About these data: all values are estimated by a machine-learned model of the named method and are neither calculated nor measured. Some random noise has been added.

Result for the nearest-neighbour pair of the Ru interstitial and a single vanadium atom replacing Si in SiGe (F-43m), ML-predicted HSE06 level, binding energy (drop in energy from two distant neutral defects to one neutral pair): 1.94 eV.
According to ML-predicted r2SCAN, the interface segregation energy (lowest-energy interface site minus semiconductor bulk site) for interstitial N at an interface site in the Rh2Si (Co2Si type)/Si(111) stack (remark: an idealized interface) equals about -2.0 eV.
Next is Au(111) deposited over N at 0.92 monolayer coverage on SiC(110) (zinc blende structure) (remark: not checked against measurements), where ML-predicted r2SCAN puts the relaxed separation energy per unit area at about 0.2 J/m².
Question: For the Fe adatom as a nearest neighbour of an adsorbed Zn atom in monolayer MoSe2, what is the neutral complex binding energy in ML-predicted HSE06? Answer: 1.67 eV.
